According to ML-r2SCAN+U shifted to the HSE06 gap, MgLi2(PO4)2F2 (space group P-1) has a RI at 589 nm of 1.52.

At the ML-r2SCAN shifted to the HSE06 gap level, Na2B4O7 (space group P-1) shows a RI at 589 nm of 1.54.

According to ML-r2SCAN+rVV10 shifted to the HSE06 gap, MnSe (space group Pnma) has a RI at 589 nm of 2.75.

According to ML-r2SCAN+rVV10 shifted to the HSE06 gap, V2Mo2O11 (space group C2) has a RI at 589 nm of 2.47.